Q: What does ML-r2SCAN shifted to the HSE06 gap give for orthorhombic barium aluminum oxide (Ba₂Al₂O₅) (Pbca)?
A: The birefringence (λ = 589 nm) is 0.0106.

Q: What does ML-r²SCAN give for monoclinic Mn₄Zn₅GaNi intermetallic (P2₁)?
A: The maximum plasma energy ħω_p is 3.11 eV.